Estimates, from a fitted model

Columns: ML-estimated bandgap [eV]; ML-estimated Debye temperature θ_D [K]; ML-estimated H_V [gigapascals]
Rb2RuO3, 0.78 234 3.4
CeTbSe3, 1.1 230 2.7
Ag2CdSnS4, 1.8 204 1.6
Y3AlO6, 6.3 535 10
CrP0.9As0.1O3, 2.6 502 10
Cu0.187Ag0.033Bi2Se3, 0.67 160 1.1
BiCoTiO5, 1.9 375 5.4
RbZn4In5Se12, 2.0 195 2.1
CsAlSe2, 3.7 137 1.0
Ba0.95Sr0.05Cd2As2, 0.62 232 2.4
Al4P2S13Sn, 2.9 257 2.4
SrMgBiF, 1.0 250 2.6
RbLiSe0.94S0.06, 3.2 225 1.0
RbEuGeS4, 1.7 198 1.9
K0.53Na0.47Ag2PS4, 2.9 227 1.7
CI0.6Cl0.4N, 5.3 146 1.4
In3Ge2AsSe2, 0.77 213 2.9
GaSi0.06P0.94, 2.1 432 9
tetragonal PbZr0.27Ti0.73O3 (space group P4mm), 3.7 306 4.8
Cd2.91Zn0.09As2, 0.27 189 1.8
Cu0.5Ni0.5V10O15, 0.8 577 13
Ca2CoCrO6, 1.0 482 7.3
Na3Mo2BrO7, 3.8 296 2.0
Ag2Zn0.95Cd0.05SnS4, 1.9 231 2.0
CuCONI0.0099Br0.0001, 4.0 210 2.3
orthorhombic Cs2Zn3(SnS4)2 (space group Aea2), 3.0 205 2.1
Lu(GaS2)3, 2.9 280 4.1
CuFeRuO4, 0.8 410 7.6
orthorhombic Sb6Co3Te10I (space group Pnma), 0.45 182 1.5
Rb6N4S, 1.5 154 1.0
Tl0.01Cs1.99NaFeCl6, 2.3 192 1.2
CaMn0.81Zr0.19O3, 1.7 613 10